TiNb$_5$C$_5$ in C2/m by ML-r2SCAN meta-GGA → absorption of a small sphere in water (700 to 1350 nm) 4.71 μm²/μm³
Ti$_6$In$_2$At in Fm$\bar{3}$m by ML-r2SCAN meta-GGA → absorption of a small sphere in water (700 to 1350 nm) 4.78 μm²/μm³
Sc3MnRh4 in P4/mmm by ML-r2SCAN meta-GGA → absorption of a small sphere in water (700 to 1350 nm) 5.03 μm²/μm³
FeCo$_6$Pt$_3$ in C2/m by ML-r2SCAN meta-GGA → absorption of a small sphere in water (700 to 1350 nm) 3.58 μm²/μm³
PdZnNb$_4$ in I4/mcm by ML-r2SCAN meta-GGA → absorption of a small sphere in water (700 to 1350 nm) 3.46 μm²/μm³
Mg$_3$Zr$_3$BiP$_6$ in P$\bar{6}$m2 by ML-r2SCAN meta-GGA → absorption of a small sphere in water (700 to 1350 nm) 6.56 μm²/μm³
Ac$_3$SbN$_2$ in P$\bar{3}$m1 by ML-r2SCAN meta-GGA → absorption of a small sphere in water (700 to 1350 nm) 2.87 μm²/μm³
Pt$_4$CuZn$_5$ in P4/mmm by ML-r2SCAN meta-GGA → absorption of a small sphere in water (700 to 1350 nm) 4.45 μm²/μm³
Ca$_2$La$_2$Bi$_2$O in I4/mmm by ML-r²SCAN+rVV10 → absorption of a small sphere in water (700 to 1350 nm) 10.2 μm²/μm³
Ca$_2$Ni$_4$AgMoPt$_6$ in P3m1 by ML-r2SCAN meta-GGA → absorption of a small sphere in water (700 to 1350 nm) 3.77 μm²/μm³
ScIn$_5$S$_4$ in Cmmm by ML-r²SCAN+rVV10 → absorption of a small sphere in water (700 to 1350 nm) 4.92 μm²/μm³
SiSbSe$_4$ in C2/m by ML-r²SCAN+rVV10 → absorption of a small sphere in water (700 to 1350 nm) 4.77 μm²/μm³
Pd2AgGa8 in C2/m by ML-r2SCAN meta-GGA → absorption of a small sphere in water (700 to 1350 nm) 2.72 μm²/μm³
Na$_6$MgIn$_4$GeB$_2$ in P$\bar{1}$ by ML-r2SCAN meta-GGA → absorption of a small sphere in water (700 to 1350 nm) 5.18 μm²/μm³
Sr$_2$RhNb$_3$Ge$_4$ in P$\bar{4}$m2 by ML-r2SCAN meta-GGA → absorption of a small sphere in water (700 to 1350 nm) 5.23 μm²/μm³
Rh$_2$ZnGa in P4/mmm by ML-r2SCAN meta-GGA → absorption of a small sphere in water (700 to 1350 nm) 7.83 μm²/μm³
Si2VAs2 in P4/mbm by ML-r2SCAN meta-GGA → absorption of a small sphere in water (700 to 1350 nm) 3.65 μm²/μm³
Sr$_2$NiCo$_3$Sn$_4$ in P2/m by ML-r2SCAN meta-GGA → absorption of a small sphere in water (700 to 1350 nm) 6.30 μm²/μm³
HfMnIr$_2$ in P4/mmm by ML-r2SCAN meta-GGA → absorption of a small sphere in water (700 to 1350 nm) 3.95 μm²/μm³
Y$_4$PTeSe$_2$ in P2/m by ML-r²SCAN+rVV10 → absorption of a small sphere in water (700 to 1350 nm) 14.1 μm²/μm³
SrHf$_2$S$_4$ in Cmcm by ML-r2SCAN meta-GGA → absorption of a small sphere in water (700 to 1350 nm) 11.3 μm²/μm³
YMgZn$_2$ in Ima2 by ML-r2SCAN meta-GGA → absorption of a small sphere in water (700 to 1350 nm) 5.00 μm²/μm³
YRh$_2$In in Pmmn by ML-r2SCAN meta-GGA → absorption of a small sphere in water (700 to 1350 nm) 4.99 μm²/μm³
AlPd$_3$Ru$_9$Rh$_6$W$_9$ in Pmmm by ML-r2SCAN meta-GGA → absorption of a small sphere in water (700 to 1350 nm) 2.65 μm²/μm³